Approximate values from a learned model for known or invented materials.

According to ML-r²SCAN, from the Fermi surface, orthorhombic zirconium tin nitride (Zr3SnN) in Cmcm has a directionally averaged Drude plasma energy of 3.38 eV.
According to ML-RPBE, the (11-21) face of hexagonal rhodium germanide (Rh2Ge) in P-62m has a DFT-RPBE adsorption energy E_ads of C of 1.80 eV.
According to ML-HSE06 on a learned potential's paths, S_i diffusion in monoclinic Pd2Te3S in P2_1 (path: the easiest) has a migration barrier of 0.53 eV.
According to ML-r²SCAN, hexagonal barium rhenium nitride (Ba3ReN3) in P6_3/m has an enthalpy of formation of -0.81 eV atom⁻¹.